Learned estimates of DFT results for real and hypothetical materials (not first-principles results).

formula & symmetry & theory & average interband ε₂ between 800 and 2500 nm \\
\hline
Mn6Sn2GePd3Au8 & P1 & ML-DFT (r2SCAN) & 42.9 \\
Al2Sr2Ge & C2/m & ML-DFT (r2SCAN) & 16.5 \\
Fe3Au2Ni & P4/mmm & ML-DFT (r2SCAN) & 29.6 \\
Ga2ZnMn3 & P4/mmm & ML-DFT (r2SCAN) & 31.6 \\
Mg6Sc2Al2P3Ir3 & P-62m & ML-DFT (r2SCAN) & 22.7 \\
GaAuMn2 & P4/mmm & ML-DFT (r2SCAN) & 33.6 \\
ZnCu2Ba & R3m & ML-DFT (r2SCAN) & 28.6 \\
Zn2MgBaGe2 & P-3m1 & ML-DFT (r2SCAN) & 14.6 \\
Y2RuZr2 & Immm & ML-DFT (r2SCAN) & 34.7 \\
GaCo3 & I4/mcm & ML-DFT (r2SCAN) & 41.3 \\
SnMnNiTe3 & I-4m2 & ML-r2SCAN+rVV10 & 18.6 \\
Ir6RhW5 & Immm & ML-DFT (r2SCAN) & 64.0 \\
Au6Cu6La & Immm & ML-DFT (r2SCAN) & 54.3 \\
Ca6Cu22Ga & Fm-3m & ML-DFT (r2SCAN) & 47.4 \\
Ca3Au8Bi & R3m & ML-DFT (r2SCAN) & 48.4 \\
Y3TiBiPd17 & P2 & ML-DFT (r2SCAN) & 31.2 \\
Li5SiSb4 & P4/m & ML-DFT (r2SCAN) & 18.0 \\
Nb3Ni6Ge2Mo4Rh & P21/m & ML-DFT (r2SCAN) & 52.1 \\
Sc3SiNi3Ge2 & Im-3m & ML-DFT (r2SCAN) & 25.3 \\
Sr2ZrPd4Ge3 & P-4m2 & ML-DFT (r2SCAN) & 31.0 \\
Ga3Zn6Ca2 & P-62m & ML-DFT (r2SCAN) & 44.2 \\
AlCuPtZr & P-3m1 & ML-DFT (r2SCAN) & 23.3 \\
RhZr3 & Pnma & ML-DFT (r2SCAN) & 51.7 \\
InZn2Ca3 & Cmmm & ML-DFT (r2SCAN) & 15.9 \\
ordered V2In0.5Ga0.5N & P-6m2 & ML-DFT (r2SCAN) & 34.7 \\
RuMoNb3 & Cmcm & ML-DFT (r2SCAN) & 52.2 \\
Y4MgAg5 & P4/mmm & ML-DFT (r2SCAN) & 30.6 \\
InCuPtTa & F-43m & ML-DFT (r2SCAN) & 14.5 \\
SrY & P4/mmm & ML-DFT (r2SCAN) & 28.2 \\
Ga4RhLa & Cmcm & ML-DFT (r2SCAN) & 46.9 \\
Pd5ScGe3 & Cmcm & ML-DFT (r2SCAN) & 38.4 \\
CaSr2PtAl3Ge2 & Amm2 & ML-DFT (r2SCAN) & 15.7 \\